ZrTa in P4/nmm; ML-r²SCAN; density of states at the Fermi energy including spin-orbit interaction: 1.3 per eV per atom